Values estimated by a neural network (not simulated directly)

At the ML-r2SCAN+rVV10 level, La9Bi5O5 (space group P4/n) shows a heat of formation of -2.35 eV atom⁻¹.
At the ML-DFT (r2SCAN) level, Zr3TaRe4 (space group #229) shows a heat of formation of -0.30 eV atom⁻¹.
At the ML-r2SCAN with HSE06 band edges level, the point defect N_S in ordered Mg0.75Zn0.25S (space group #215) (at the chemical potential limit most favorable to the defect) (remark: further charges may be stable) shows a formation energy (EF = Eg/2) of 2.06 eV.
At the ML-DFT (r2SCAN) level, ordered In0.2Ga0.8Sb (space group #44) shows a high-frequency dielectric constant ε∞ (r2SCAN) of 15.6.
According to ML-r2SCAN+rVV10 with HSE06 band edges, the cubic CsBr(110)/chalcopyrite CaGeN2(001) heterojunction has a hole barrier from CsBr into CaGeN2 of -1.91 eV.
At the ML model of a learned potential level, silicon-arsenic-selenium-sulfur glass (11 at.% Si, 23 at.% As, 37 at.% Se and 29 at.% S) shows a density of 3.22 g/cm^3.
According to ML-r2SCAN+rVV10, ZrFe2P12 (space group #15) has a bulk elastic modulus of 145 GPa.
According to ML-r2SCAN+rVV10 with HSE06 band edges, rhombohedral KPrO2(10-14) covered by hexagonal Pm(0001) (remark: this method failed a lab check; 4f levels left out) has an n-type Schottky barrier of 0.76 eV.